ML estimates for real and hypothetical materials (not simulated directly)

Compound & Symmetry & Case & Functional & Remark & Valence band maximum below the vacuum level [eV] \\
\hline
triclinic ZnFeO3 & P-1, no. 2 & (010) slab, from the bulk band edges & ML-HSE06 & - & 7.2 \\
PbPaBr6 & R-3 & (13-41) surface, from the bulk band edges & ML-r²SCAN+rVV10 & - & 5.5 \\
hexagonal ZnTe & P63mc, no. 186 & (10-10) slab, from the bulk band edges & ML-HSE06 & - & 5.6 \\
orthorhombic Sr2ZrO4 & Pbam, no. 55 & (010) slab, from the bulk band edges & ML-r²SCAN & - & 4.4 \\
cubic Ra2YbSbO6 & Fm-3m, no. 225 & (111) slab, from the bulk band edges & ML-r²SCAN & - & 3.7 \\
triclinic CrVMoO7 & P-1, no. 2 & (2-10) slab, from the bulk band edges & ML-r²SCAN & - & 7.3 \\
monoclinic Cs2K9Na4Np3O18 & C2/m, no. 12 & (111) slab, from the bulk band edges & ML-r²SCAN+U & - & 3.7 \\
Tl2NCl3 & Ibam & (110) surface, from the bulk band edges & ML-HSE06 & - & 6.8 \\
monoclinic CuGaMoO5 & Pc, no. 7 & (11-3) slab, from the bulk band edges & ML-r²SCAN & - & 5.8 \\
monoclinic Ba3Fe2Sn4O14 & C2, no. 5 & (100) slab, from the bulk band edges & ML-HSE06 & - & 4.6 \\
triclinic Al6Bi5B9O30 & P-1, no. 2 & (2-10) slab, from the bulk band edges & ML-HSE06 & - & 7.4 \\
cubic Ba4Zr3TiO12 & Im-3m, no. 229 & (110) slab, from the bulk band edges & ML-HSE06 & - & 6.9 \\
CsYMnTe3 & Cmcm & (011) surface, from the bulk band edges & ML-r²SCAN+rVV10 & - & 4.8 \\
tetragonal BiOBr & I4/mmm, no. 139 & (112) slab, from the bulk band edges & ML-HSE06 & - & 7.1 \\
rhombohedral BaSO4 & R-3m, no. 166 & (01-12) slab, from the bulk band edges & ML-r²SCAN & - & 7.1 \\
rhombohedral GdAlO3 & R-3c, no. 167 & (11-20) slab, from the bulk band edges & ML-HSE06 & - & 7.9 \\
monoclinic TeSO4 & Cc, no. 9 & (11-1) slab, from the bulk band edges & ML-HSE06 & - & 7.6 \\
KIr2O3(OH) & P212121 & (010) surface, from the bulk band edges & ML-HSE06 & - & 3.5 \\
rhombohedral BHS & R3m, no. 160 & (11-20) slab, from the bulk band edges & ML-r²SCAN+rVV10 & - & 6.4 \\
trigonal Li2GeF6 & P321, no. 150 & (10-10) slab, from the bulk band edges & ML-r²SCAN+rVV10 & - & 10.3 \\
monoclinic Mn3H4C4SO12 & P21/c, no. 14 & (110) slab, from the bulk band edges & ML-r²SCAN+U & - & 6.2 \\
monoclinic Ba2SrSb2 & P21/c, no. 14 & (010) slab, from the bulk band edges & ML-HSE06 & - & 3.3 \\
triclinic Ge5C3 & P1, no. 1 & (13-1) slab, from the bulk band edges & ML-r²SCAN & - & 4.7 \\
monoclinic RbAgS2 & P21/c, no. 14 & (100) slab, from the bulk band edges & ML-HSE06 & - & 4.4 \\
monoclinic Li5Mn2Fe3O10 & C2/c, no. 15 & (001) slab, from the bulk band edges & ML-HSE06 & - & 4.5 \\
C8H4O4Zn & P21/c & (20-1) surface, from the bulk band edges & ML-r²SCAN & - & 6.9 \\
SrPdF6 & P-1 & (001) surface, from the bulk band edges & ML-r²SCAN & - & 9.2 \\
rhombohedral CsNdS2 & R-3m, no. 166 & (10-14) slab, from the bulk band edges & ML-r²SCAN+rVV10 & 4f levels left out & 4.7 \\
monoclinic Ba2NiWO6 & P21/c, no. 14 & (10-2) slab, from the bulk band edges & ML-r²SCAN & - & 4.7 \\
tetragonal CsSi & I-42m, no. 121 & (102) slab, from the bulk band edges & ML-r²SCAN & - & 2.2 \\
tetragonal CuCd2GaS4 & I-42m, no. 121 & (103) slab, from the bulk band edges & ML-r²SCAN+rVV10 & - & 5.4 \\
monoclinic K2SnS3 & C2/m, no. 12 & (001) slab, from the bulk band edges & ML-r²SCAN+rVV10 & - & 4.7 \\